# ML estimates for real and hypothetical materials (not first-principles results)

1. K2Cu2PuSe4 (C2/m): ML-r²SCAN+rVV10 hole effective mass m_h* 1.33 m₀
2. NaCrTi₂O₆ (C2/c): ML-r²SCAN+U hole effective mass m_h* 13.8 m₀
3. LaMnInS₃ (Pnma): ML-r²SCAN hole effective mass m_h* 1.97 m₀
4. NASICON-type RbHf₂(PO₄)₃: ML-r²SCAN hole effective mass m_h* 3.15 m₀
5. CaAlCl5 (C2/c): ML-r²SCAN+rVV10 hole effective mass m_h* 5.0 m₀
6. PaNS (P4/nmm): ML-r²SCAN hole effective mass m_h* 0.47 m₀
7. SnAl₂Se₄ (R3m): ML-r²SCAN+rVV10 hole effective mass m_h* 0.77 m₀
8. Zn₅Ge₅Te₂W₃O₃₀ (P-31c): ML-r²SCAN hole effective mass m_h* 4.6 m₀